The following values are all machine-learning estimates of the named functional's results, rather than calculations or measurements. Some random noise has been added.

Using surrogate r²SCAN+rVV10, we find that the relaxed work of separation (impurity left on the energetically preferred surface) for a layer of Rh(111) on a substrate of Si-terminated La$_{2}$SiO$_{5}$(010) with 8.1e14 atoms/cm² of B sandwiched between them (remark: this method failed a lab check: a work of adhesion's change between two substrates) is 1.9 J/m^2.
Our surrogate DFT-HSE06 estimate of the binding energy (positive if they attract) (between neutral defects) for a defect pair of ruthenium in an interstitial position and ruthenium in an interstitial position in 2H-moly disulfide (P6_3/mmc) is 0.9 eV.
The surrogate DFT-HSE06 value of the binding energy (positive if they attract) (between neutral defects) for a complex of C-site S and the Ta interstitial in 3C-SiC (F-43m, cubic) is -0.32 eV.
The short answer is that the surrogate DFT-HSE06 binding energy (positive if they attract) (between neutral defects) for a vacancy of N next to Pd on B's site in BN (F-43m) is 6.57 eV.
In surrogate DFT-r2SCAN, the segregation energy associated with an interface between Pt$_{2}$Sn$_{3}$ and Si(111) containing interstitial Nb (remark: an idealized interface) is -2.2 eV.
With the surrogate DFT-HSE06 functional, the binding energy of the complex (neutral defects, positive if bound) for a F–Ta defect pair (F_{i}–Ta_{i}) in A-La2O3 works out to 4.18 eV.
Evaluating the E_bind (positive if bound) for neutral pair from neutral constituents for a Sc(i)-Ge(Sn) pair in rutile SnO2 (P4_2/mnm) with surrogate DFT-HSE06 gives about 1.4 eV.
Surrogate r²SCAN+rVV10 work of separation after relaxation for ZnO(10-10) coated with Ag(001), with 3.0e14 atoms/cm² of Cl at the boundary (remark: this method failed a lab check: a work of adhesion's change between two substrates): 0.8 J/m^2.
With the surrogate DFT-r2SCAN functional, the interface segregation energy for the Sb_Si substitutional defect where Cr (bcc) meets Si(100) (remark: an idealized interface) works out to -0.5 eV.
For TiAl(101) on TaB(111) with 12.3 atoms/nm² of H trapped beneath the film (remark: this method has passed no lab check, and failed one on pairs that react), the relaxed work of separation (cost per unit area of detaching the film, with the impurity on the more favourable face) at the surrogate r²SCAN+rVV10 level of theory is 2.28 J/m^2.
According to surrogate DFT-HSE06, the binding energy E_b (positive = bound) for neutral pair from neutral constituents for the carbon–tungsten complex (C_i–W_i) in diamond-cubic germanium equals 2.1 eV.
This section concerns interstitial Ag in the interfacial region of La (fcc)/SiGe(110) (remark: an idealized interface), whose segregation energy (energy change on moving the dopant from inside the semiconductor to its most stable interface site) in surrogate DFT-r2SCAN is -2.33 eV.
